Task: estimate the ML-r2SCAN result for CaPt4Co2 (P-1).
Answer: product of resistivity and electron mean free path along the least favourable axis 25.1 ×10⁻¹⁶ Ω m²

Q: What does ML-r2SCAN give for monoclinic AlAu2La2 (P21/m, monoclinic)?
A: The product of resistivity and electron mean free path along the least favourable axis is 28.1 ×10⁻¹⁶ Ω m².

Task: estimate the ML-r2SCAN result for orthorhombic Hf3Ti (Cmcm, orthorhombic).
Answer: product of resistivity and electron mean free path along the least favourable axis 17.5 ×10⁻¹⁶ Ω m²

Task: estimate the ML-r2SCAN+rVV10 result for monoclinic Bi2C3In2 (P21, monoclinic).
Answer: product of resistivity and electron mean free path along the least favourable axis 189 ×10⁻¹⁶ Ω m²

Q: What does ML-r2SCAN give for Nb2Sc3Sb (R-3m)?
A: The product of resistivity and electron mean free path along the least favourable axis is 28.2 ×10⁻¹⁶ Ω m².

Task: estimate the ML-r2SCAN result for orthorhombic Cu2MgZr2 (Cmcm, orthorhombic).
Answer: product of resistivity and electron mean free path along the least favourable axis 30.1 ×10⁻¹⁶ Ω m²

Task: estimate the ML-r2SCAN result for SrNi2Ir (Pmmn).
Answer: product of resistivity and electron mean free path along the least favourable axis 128 ×10⁻¹⁶ Ω m²

Task: estimate the ML-r2SCAN result for hexagonal Ga7Rh5Y6 (P63/mcm, hexagonal).
Answer: product of resistivity and electron mean free path along the least favourable axis 40.6 ×10⁻¹⁶ Ω m²

Task: estimate the ML-r2SCAN result for tetragonal HfNi5Si2 (I4/mmm, tetragonal).
Answer: product of resistivity and electron mean free path along the least favourable axis 26.2 ×10⁻¹⁶ Ω m²

Task: estimate the ML-r2SCAN result for Ti8CuPd3W4 (P-3m1).
Answer: product of resistivity and electron mean free path along the least favourable axis 19.5 ×10⁻¹⁶ Ω m²

Q: What does ML-r2SCAN give for hexagonal Al3CuNiRhZr3 (P-6, hexagonal)?
A: The product of resistivity and electron mean free path along the least favourable axis is 155 ×10⁻¹⁶ Ω m².

Task: estimate the ML-r2SCAN result for tetragonal CuGa4NbSnZr5 (P4/mmm, tetragonal).
Answer: product of resistivity and electron mean free path along the least favourable axis 33.3 ×10⁻¹⁶ Ω m²

Q: What does ML-r2SCAN give for Ba3MgSn2 (P4/mmm)?
A: The product of resistivity and electron mean free path along the least favourable axis is 102 ×10⁻¹⁶ Ω m².

Q: What does ML-r2SCAN give for triclinic dinickel germanide (P-1, triclinic)?
A: The product of resistivity and electron mean free path along the least favourable axis is 17.2 ×10⁻¹⁶ Ω m².

Q: What does ML-r2SCAN give for monoclinic Ga13Rh4 (C2/m, monoclinic)?
A: The product of resistivity and electron mean free path along the least favourable axis is 44.3 ×10⁻¹⁶ Ω m².

Task: estimate the ML-r2SCAN result for orthorhombic MnPd8 (Cmmm, orthorhombic).
Answer: product of resistivity and electron mean free path along the least favourable axis 10.0 ×10⁻¹⁶ Ω m²